Estimated by a model fitted to DFT

Q: What does ML-predicted r2SCAN+rVV10 give for the Mg (10-11)/MgGeAs2 (100) interface (remark: this method failed a lab check: work of separation)?
A: The work of separation is 1.4 J/m².

Task: estimate the ML-predicted r2SCAN+rVV10 result for the Cd (10-11)/La2O2Te (103) interface (remark: this method failed a lab check: work of separation).
Answer: work of separation 0.7 J/m²

Q: What does ML-predicted r2SCAN+rVV10 give for the hexagonal NbN (10-10)/LaMg (111) interface?
A: The work of separation is 2.4 J/m².

Q: What does ML-predicted r2SCAN+rVV10 give for I4/mmm MoSi2(110) on I4/m Hf5Te4(110)?
A: The work of separation is 1.7 J/m².

Q: What does ML-predicted r2SCAN+rVV10 give for the Ti3SiC2 (10-12)/LaMg (100) interface?
A: The work of separation is 2.5 J/m².

Task: estimate the ML-predicted r2SCAN+rVV10 result for the Ti2O (0001)/MnPS3 (001) interface (remark: this method failed a lab check: work of separation).
Answer: work of separation 3.4 J/m²

Q: What does ML-predicted r2SCAN+rVV10 give for the PtGe (001)/NbB (111) interface?
A: The work of separation is 3.1 J/m².

Task: estimate the ML-predicted r2SCAN+rVV10 result for the CuAl2 (101)/WB2 (0001) interface.
Answer: work of separation 4.2 J/m²

Q: What does ML-predicted r2SCAN+rVV10 give for the Na3OCl (100)/SnS2 (0001) interface?
A: The work of separation is 0.5 J/m².

Task: estimate the ML-predicted r2SCAN+rVV10 result for the Al (100)/Pd13Te3 (100) interface.
Answer: work of separation 3.9 J/m²

Q: What does ML-predicted r2SCAN+rVV10 give for the Ta2Ni (110)/fcc Co (100) interface?
A: The work of separation is 5.3 J/m².

Q: What does ML-predicted r2SCAN+rVV10 give for the Ga (111)/Te2O5 (10-1) interface (remark: this method failed a lab check: work of separation)?
A: The work of separation is 2 J/m².